# A fitted model's guesses for possibly hypothetical materials (not calculations)

crystal & method & remark & ΔE$_{f}$ [eV atom⁻¹] \\
\hline
non-crystalline GeAsSe (atomic ratio Ge:As:Se = 5:56:39) & ML-r2SCAN+D3 & a learned potential made the glass & 0.0 \\
amorphous In29Ge21Ba43Te7 & ML-r2SCAN+D3 & a learned potential made the glass & -1.1 \\